Learned estimates of DFT results (not simulated directly)

AlSnAsO4 [R3m]
functional: ML-r2SCAN+rVV10
mean electron mass: 0.64 electron masses

KCaBe$_{2}$(BO$_{3}$)$_{2}$F [P$\bar{3}$1c], at 300 K
functional: ML-r²SCAN
isotopically pure lattice thermal conductivity: 4.5 W/(m K)

HfCe$_{3}$C$_{4}$ [Pm$\bar{3}$m]
functional: ML-PBEsol
shear modulus: 81 GPa

hexagonal LaGa$_{2}$(0001) deposited on β-Ta$_{2}$N(10$\bar{1}$0)
functional: ML-r2SCAN+rVV10
remark: this method failed a lab check
work of separation: 3.23 J/m²

Ti$_{6}$FeS$_{2}$ [P$\bar{6}$2m], neutral sulfur-site vacancy ($\mathrm{V_{S}}$), S-rich
functional: ML-r²SCAN
defect formation energy: 4.46 eV

F-43m ZnSe(111)A on P63mc CdBr2(0001) [4H polytype], fit 2
functional: ML-r2SCAN+rVV10 with HSE06 band edges
valence offset (film less substrate): 2.78 eV

CaNi$_{2}$Sn(0001) [P6$_{3}$/mmc]
functional: ML-r²SCAN
surface energy: 0.97 J/m²

RbAuO [I4/mmm]
functional: ML-HSE06
electronic permittivity: 3.50

orthorhombic Rb$_{2}$Se$_{3}$(010) deposited on hexagonal WSe$_{2}$(0001)
functional: ML-r2SCAN+rVV10
remark: this method failed a lab check
work of separation: 0.32 J/m²

VSe$_{2}$/1L ZrS$_{2}$
functional: ML-r2SCAN+rVV10 with HSE06 band edges
remark: this method failed a lab check
electron barrier: 0.34 eV

InP(110)/VSi$_{2}$ interface
functional: ML-r²SCAN
interface energy: 1.62 J/m²

half-Heusler YNiSb(100) deposited on rhombohedral CdCN$_{2}$(01$\bar{1}$2)
functional: ML-r2SCAN+rVV10
remark: this method failed a lab check
work of separation: 1.17 J/m²

monoclinic Ta$_{2}$O$_{5}$(110) deposited on cubic SiGe(110)
functional: ML-r2SCAN+rVV10
remark: this method failed a lab check
work of separation: 1.16 J/m²

a-Si$_{0.82}$B$_{0.18}$O$_{0.332}$N$_{1.052}$
functional: ML-r2SCAN with HSE06's shift
remark: a learned potential made the glass; this method failed a lab check
predicted Tauc gap: 4.62 eV

Y$_{23}$Bi$_{8}$SbO$_{48}$ [P1]
functional: ML-r2SCAN+U
bulk modulus: 105 GPa

La5Ge2N2 [Pnma], (101) surface
functional: ML-r2SCAN+rVV10
work function: 2.76 eV